Estimated by a model fitted to DFT

{"compound": "α-aluminum oxide", "system": "complex of nitrogen incorporated on the oxygen sublattice and tellurium incorporated on the oxygen sublattice", "method": "ML-HSE", "association energy for Fermi level in the middle of the gap (positive means attraction) [eV]": 0.15}
{"compound": "AlN (aluminum nitride)", "system": "complex of niobium incorporated on the aluminum sublattice and tellurium incorporated on the nitrogen sublattice", "method": "ML-predicted HSE", "remark": "shallow levels aren't counted", "(4+/3+) transition level below the conduction band [eV]": 5.56}
{"compound": "monoclinic HfO2", "space_group": "P21/c", "system": "P on Hf's site next to W on Hf's site", "method": "ML-estimated HSE", "remark": "shallow levels aren't counted", "(2−/3−) triple acceptor level above the valence band [eV]": 4.97}
{"compound": "CuAu-type InGaAs2", "system": "complex of hafnium incorporated on the indium sublattice and an iron interstitial defect, ordered alloy", "method": "ML-estimated HSE", "association energy for neutral defects (positive means attraction) [eV]": 0.1}
{"compound": "4H-silicon carbide", "system": "V_C-mediated W_C diffusion, +1 charge state", "method": "ML-r²SCAN", "migration barrier [eV]": 4.74}
{"compound": "β-Ga2O3", "space_group": "C2/m", "system": "Mn on Ga's site next to Si on Ga's site", "method": "ML-estimated HSE", "association energy for Mn_Ga^+ + Si_Ga^+ → (Mn_Ga-Si_Ga)^2+ (positive means attraction) [eV]": -0.28}
{"compound": "Si (silicon)", "system": "complex of a silver substitutional and an aluminum substitutional", "method": "ML-estimated HSE", "association energy for Fermi level in the middle of the gap (positive means attraction) [eV]": 0.8}
{"compound": "zinc-blende boron nitride", "system": "interstitial bismuth diffusion, +1 charge state", "method": "ML-estimated r²SCAN", "migration barrier [eV]": 2.67}
{"compound": "monoclinic zirconium dioxide", "system": "complex of barium incorporated on the zirconium sublattice and carbon incorporated on the oxygen sublattice", "method": "ML-estimated HSE", "association energy for Fermi level at the conduction band minimum (positive means attraction) [eV]": -1.47}
{"compound": "GaN (gallium(III) nitride)", "system": "complex of a nitrogen vacancy and a lithium interstitial defect", "method": "ML-HSE", "remark": "shallow levels aren't counted", "(+/0) donor level above the valence band [eV]": 2.41}
{"compound": "GaAs (gallium(III) arsenide)", "system": "complex of hafnium incorporated on the gallium sublattice and an iron interstitial defect", "method": "ML-estimated HSE", "association energy for Hf_Ga^+ + Fe_i^+ → (Hf_Ga-Fe_i)^2+ (positive means attraction) [eV]": -0.2}
{"compound": "alpha-quartz silicon dioxide", "space_group": "P3_221, trigonal", "system": "complex of a lithium interstitial defect and a lithium interstitial defect", "method": "ML-estimated HSE", "remark": "shallow levels aren't counted", "(2+/0) transition level above the valence band [eV]": 4.97}
{"compound": "rutile germania", "space_group": "P4_2/mnm, tetragonal", "system": "complex of beryllium incorporated on the germanium sublattice and silicon incorporated on the germanium sublattice", "method": "surrogate HSE", "association energy for Be_Ge^0 + Si_Ge^0 → (Be_Ge-Si_Ge)^0 (positive means attraction) [eV]": 0.33}
{"compound": "InGaZnO4 (IGZO)", "space_group": "P2/m, monoclinic", "system": "complex of germanium incorporated on the zinc sublattice and niobium incorporated on the zinc sublattice, ordered alloy", "method": "estimated HSE", "remark": "shallow levels aren't counted", "(5+/4+) transition level below the conduction band [eV]": 1.26}